Formula  Space group  Theory  Im ε_inter at ħω = 1.5 eV
BaNi4CuSb2  R-3m  ML-r²SCAN  16.4
Ba3SrTi36Rh4  Pmmm  ML-r²SCAN  29.1
Ni3GaAl4  P4/mmm  ML-r²SCAN  17.2
Al4Zn5Ge6  Cmc2_1  ML-r²SCAN  25.3
La3LuTe4  Cmmm  ML-r2SCAN+rVV10  2.75
In2Zn  I4/mcm  ML-r²SCAN  37.6
GaSnAu2  Fm-3m  ML-r²SCAN  29.6
ScSnAu2Ga2  P-3m1  ML-r²SCAN  32.2
Hf6VRu5  Immm  ML-r²SCAN  25.7
Tm2CuAlGe2  Pmm2  ML-r²SCAN  18.7
Pd4ZnAl3  P-3m1  ML-r²SCAN  1.22
SrCaPd3  P3m1  ML-r2SCAN+rVV10  15.8
CaCo3Rh4O12  Im-3  ML-r2SCAN+U  4.32
CuVNi  Imma  ML-r²SCAN  33.0
Sn3S2Pd2P4  Pm  ML-r²SCAN  11.1
Al6MoZn5  P3m1  ML-r²SCAN  32.9